{"compound": "Cd3CuF5Sb", "space_group": "Amm2", "method": "ML-r²SCAN+rVV10", "predicted band gap [eV]": 0.00}